Machine-learning estimates, not calculations

When Fd-3m YNi2(111) on Fm-3m ZrO2(110) is calculated with ML-r²SCAN+rVV10 (remark: this method failed a lab check: work of separation), the work of separation is 2.35 J/m². We ran ML-r²SCAN+rVV10 on Pm-3m TbMg(100) on a P63/mmc Mg(0001) substrate and found that its work of separation is 1.64 J/m². When I-4 Ni3P(110) on a Pm-3m ZrIr3(100) substrate is calculated with ML-r²SCAN+rVV10, the work of separation is 3.94 J/m². We ran ML-r²SCAN+rVV10 on R32 Ni3Se2(01-12) on a P63mc InN(11-20) substrate (remark: this method failed a lab check: work of separation) and found that its work of separation is 0.77 J/m². We ran ML-r²SCAN+rVV10 on P-6m2 WC(10-10) on Pm-3m HfIr3(100) and found that its work of separation is 6.6 J/m². We ran ML-r²SCAN+rVV10 on I4/mmm WSi2(101) on Pm-3m PdCu3(110) and found that its work of separation is 3.43 J/m². We ran ML-r²SCAN+rVV10 on P-62m Pt2Ge(10-10) on a Pbam Ti9Se2(010) substrate and found that its work of separation is 3.24 J/m². When R-3c GaF3(10-14) on I4/mmm Sr4As2O(001) is calculated with ML-r²SCAN+rVV10, the work of separation is 1.26 J/m². We ran ML-r²SCAN+rVV10 on Pt3Sn(111) on MgCO3(10−14) (calcite structure) (remark: this method failed a lab check: a work of adhesion's change between two substrates) and found that its work of separation is 0.5 J/m². We ran ML-r²SCAN+rVV10 on P6/mmm AlB2(0001) on a P63/mmc MgMoN2(0001) substrate (remark: this method failed a lab check: work of separation) and found that its work of separation is 2.58 J/m². We ran ML-r²SCAN+rVV10 on Pm-3m ScPt3(110) on an I-42d CuGaSe2(110) substrate (remark: this method failed a lab check: work of separation) and found that its work of separation is 2.24 J/m². We ran ML-r²SCAN+rVV10 on Pm-3m PrHg(100) on P6/mmm NbB2(0001) and found that its work of separation is 3.82 J/m². We ran ML-r²SCAN+rVV10 on P6/mmm HfB2(0001) on a R-3c Al2O3(0001) substrate (remark: this method failed a lab check: work of separation) and found that its work of separation is 1.84 J/m². We ran ML-r²SCAN+rVV10 on C2/m TaAs2(20-1) on an I41/a SrMoO4(101) substrate (remark: this method failed a lab check: work of separation) and found that its work of separation is 0.53 J/m². When P63/mmc La(0001) on a Cmcm Hf3AlN(001) substrate is calculated with ML-r²SCAN+rVV10, the work of separation is 2.34 J/m². When Pm-3m MgPd(110) on a P-62m Pd2Ge(11-21) substrate is calculated with ML-r²SCAN+rVV10, the work of separation is 2.49 J/m². We ran ML-r²SCAN+rVV10 on Pa-3 PdAs2(110) on P21/c As2Se3(010) (remark: this method failed a lab check: work of separation) and found that its work of separation is 0.53 J/m². When Fm-3m NdSe(100) on a Cmcm YGe(001) substrate is calculated with ML-r²SCAN+rVV10, the work of separation is 1.12 J/m². When P63/mmc NiAs(10-11) on an Im-3m V(110) substrate is calculated with ML-r²SCAN+rVV10, the work of separation is 4.08 J/m². We ran ML-r²SCAN+rVV10 on Pnma TlAgTe(001) on a R-3m Sb2Te3(0001) substrate and found that its work of separation is 0.25 J/m². When TiAl-ended antiperovskite-type Ti3AlC(001) with a Ba(110) overlayer is calculated with ML-r²SCAN+rVV10 (remark: this method has passed no lab check, and failed one on pairs that react), the work of separation is 1.39 J/m². When Pm-3m CsPbCl3(100) on a F-43m GaAs(100) substrate is calculated with ML-r²SCAN+rVV10, the work of separation is 0.65 J/m². We ran ML-r²SCAN+rVV10 on Pm-3m TiIr3(110) on a R-3m Sb(0001) substrate and found that its work of separation is 2.59 J/m². When Pm-3m ThRh3(100) on a Fddd Sc2Te3(001) substrate is calculated with ML-r²SCAN+rVV10 (remark: this method failed a lab check: work of separation), the work of separation is 2.44 J/m².